Note: every value here is a machine-learned estimate of the named method's result; none was calculated or measured. Some random noise has been added.

Based on surrogate r2SCAN+rVV10, the relaxed work of separation (cost per unit area of detaching the film, with the impurity on the more favourable face) for the Rh(111)/SiO₂(111) (α-cristobalite type) stack with B at an areal density of 8.6 nm^-2 between the layers (remark: this method failed a lab check: a work of adhesion's change between two substrates) is estimated at 1.5 J/m².
With surrogate r2SCAN, the energy of segregation (dopant at the optimal interface site minus dopant in the semiconductor) for an interstitial B atom where Sr₅Ge₃ (relaxed from COD 8101451) meets Si(110) (remark: an idealized interface) is -2.8 eV.
Estimated interfacial segregation energy for Be occupying one Ge site at the PtGe₂/Ge(111) interface (remark: an idealized interface) (surrogate r2SCAN): -0.86 eV.
Note that the surrogate HSE06 association energy (positive = bound) for neutral pair from neutral constituents for the fluorine–iron complex (F<sub>O</sub>–Fe<sub>Be</sub>) in wurtzite BeO is 1.6 eV.
Using surrogate r2SCAN+rVV10, we find that the relaxed film-substrate work of separation for Pd(111) deposited over Cl at 11.6 atoms per nm² on rutile-type OsO₂(110) (remark: this method has passed no lab check, and failed one on pairs that react) is 2.0 J/m².
Surrogate HSE06 predicts the association energy (positive means attraction) for neutral pair from neutral constituents for interstitial B next to interstitial Ta in zinc-blende SiGe (F-43m, an ordered alloy) to be 2.1 eV.
Surrogate r2SCAN+rVV10 relaxed adhesion energy (work per area to split the interface, minimized over which surface keeps the impurity) for the Be(0001)/aluminium diboride-type YB₂(101̄1) junction incorporating 6.3e14 C atoms per square centimetre (remark: this method has passed no lab check, and failed one on pairs that react): 2.55 J/m².
What does surrogate HSE06 give for the E$_{bind}$ for neutral pair from neutral constituents (positive if bound) of a Mo atom occupying an Al lattice site adjacent to a Cl atom occupying a N lattice site in 2H-AlN? 0.4 eV.
With the surrogate r2SCAN functional, the segregation energy (best interface site versus semiconductor bulk, negative values favour pile-up) for a single Nb interstitial at the boundary between SiGe(001) and a film of Pd (fcc) (remark: an idealized interface) works out to about -1.48 eV.
Surrogate HSE06 | a Mo–Pd defect pair (Mo_Zn–Pd_i) in zinc-blende ZnTe | binding energy of the complex (energy released on pairing) for neutral defects | 1.20 eV
For the energy of segregation (dopant at the optimal interface site minus dopant in the semiconductor) of a single Mn interstitial in the interfacial region of CoSi (FeSi type)/Ge(001) (remark: an idealized interface), surrogate r2SCAN yields -2.62 eV.
Within the surrogate HSE06 approximation, the E_b (positive means attraction) for neutral defects for a defect pair of a substitutional cobalt atom and a substitutional lithium atom (Co_Ge–Li_Ge) in diamond-cubic germanium takes the value 1.0 eV.
The solute segregation energy (energy with the dopant at its preferred interface site less that with it in the semiconductor) for the Cu_i defect at the plane of contact between V and Ge(001) (remark: an idealized interface), according to surrogate r2SCAN, is -1.5 eV.
Within surrogate r2SCAN, the relaxed work of separation for the Cu(111)/orthorhombic perovskite-type LaScO₃(100) stack with F at 13.1 atoms per nm² between the layers (remark: not checked against measurements) comes to about 1.2 J/m².
The work of separation after relaxation that surrogate r2SCAN assigns to Ru-terminated caesium chloride-type RuSi(111) coated with Au(001), with 6.0e14 atoms/cm² of S at the boundary (remark: not checked against measurements) is 0.14 J/m².
System: diamond-cubic Ge (Fd-3m) containing the Cr interstitial attached to a single Sn4V defect; functional: surrogate HSE06; interstitial trapping energy (energy before capture minus energy after, neutral charge states throughout): about 2.10 eV.
